Within ML-r2SCAN meta-GGA, CuAl on In2AsP(001) is found to have an interfacial energy of 0.89 J/m².
a ZnSe0.875S0.125/Ga0.5Al0.5P heterostructure on a (110) AlP substrate was studied in ML-HSE06 with spin–orbit coupling (remark: this method failed a lab check), where its conduction band offset E_c(Al0.5Ga0.5P) − E_c(ZnS0.125Se0.875) equals -0.06 eV.
Na6MgCd8B8P16 (P1) was studied in ML-r2SCAN meta-GGA, where its formation energy from the elements equals -0.31 eV atom⁻¹.
CrSi2O5 (C2/m, No. 12) was studied in ML-r2SCAN+U, where its modulus of rigidity equals 22.8 GPa.
Within ML-r2SCAN with HSE06's shift, amorphous Al13.4Ta12.7Zr7.4O66.6 (remark: a learned potential made the glass; this method failed a lab check) is found to have a predicted band gap energy by the Tauc method of 4.92 eV.
the monoclinic Pt6Si5(001)/monoclinic Y2SiO5(20-1) interface was studied in ML-r2SCAN+rVV10 with HSE06 band edges (remark: this method failed a lab check), where its electron injection barrier equals 2.43 eV.
Within ML-r2SCAN+rVV10 with HSE06 band edges, W_V in V2O3(SeO3)2 (P21/c, No. 14) (under the most favorable growth conditions for the defect) (remark: further charges may be stable) is found to have a defect formation energy at mid-gap of -0.28 eV.
Within ML-r2SCAN+rVV10, Mg3Sn4O10(OH)2 in bilayer form (remark: this method failed a lab check) is found to have an ideal work of separation of 0.404 J/m².
Within ML-r2SCAN+rVV10, amorphous Ta49Y37La14 oxide (remark: a learned potential made the glass) is found to have a density ρ of 7.00 g/cm^3.
the La2CrO6 (1 0 0) surface (Cmm2, No. 35) (from the bulk band edges) was studied in ML-r2SCAN meta-GGA, where its ionization potential (IP) equals 6.24 eV.
amorphous Si0.6Sn0.4O2 on 4H-SiC was studied in ML-r2SCAN with hybrid band edges (remark: a learned potential made the glass; this method failed a lab check), where its conduction band offset E_c(Si0.6Sn0.4O2) − E_c(4H-SiC) equals -0.07 eV.
Y2Hf2In16Co3 (P-1, No. 2) was studied in ML-r2SCAN meta-GGA, where its formation energy from the elements equals -0.23 eV atom⁻¹.
Within ML-r2SCAN meta-GGA, Sr2LaIr2PtO10 (C2/m, No. 12) (remark: without LO-TO splitting) is found to have a highest optical phonon frequency at Γ of 704 cm⁻¹.
Within ML-r2SCAN+rVV10 with HSE06 band edges, Pt3Sn(111) on SrMoO4(001) (scheelite structure) is found to have an electron injection barrier of 1.35 eV.
β-Al0.25In0.5Ga1.25O3/β-Al0.25Ga1.75O3 on β-Al0.25In0.5Ga1.25O3(010) was studied in an ML model of a dielectric-dependent hybrid with spin–orbit coupling (remark: this method failed a lab check), where its conduction band offset E_c(β-Al0.25Ga1.75O3) − E_c(β-Al0.25In0.5Ga1.25O3) equals 0.37 eV.
BaCa6O12 (C2/m, No. 12) was studied in ML-r2SCAN+U, where its incompressibility equals 95 GPa.
the orthorhombic Ni2Si(101)/trigonal La2O2S(0001) interface was studied in ML-r2SCAN+rVV10 with HSE06 band edges (remark: this method failed a lab check), where its electron injection barrier equals 1.52 eV.
the InGaAs2(001)/ScPd interface was studied in ML-r2SCAN with HSE06 band edges (remark: this method failed a lab check), where its electron injection barrier equals -0.29 eV.
Within ML-r2SCAN meta-GGA, Hf2Cu on InGaAs2(110) is found to have an interfacial energy of -0.17 J/m².
Sr2Al7Si (P-4m2) was studied in ML-r2SCAN meta-GGA, where its incompressibility equals 59 GPa.
Within ML-r2SCAN+rVV10, Au(111) bonded to rock salt-structured CaO(001) (remark: this method failed a lab check) is found to have a work of separation W_sep of 0.82 J/m².
Within an ML model of the study of adsorption in HSE06+D4 (starting from r2SCAN's structures), the Ru2NbPt (1 1 0) surface (Fm-3m, No. 225) is found to have a CO adsorption energy (HSE06+D4) of -2.59 eV.
Within ML-r2SCAN meta-GGA, Nb3Co8Zn (R3m, No. 160) is found to have an electrical resistivity at 300 K of 96 μΩ·cm.
Within ML-r2SCAN with HSE06 band edges, Ga_Ge in ordered Ge0.1875Si0.8125 (P1, No. 1) (remark: further charges may be stable) is found to have an acceptor ionization energy (0/-) of 0.03 eV.